Estimated by a model fitted to DFT

With estimated HSE06, we obtain for Hf on the O site paired with substitutional Zr on the Hf sublattice in monoclinic HfO2 (P21/c) (remark: shallow levels aren't counted) a transition level above valence band (+2/+1) of 3.61 eV.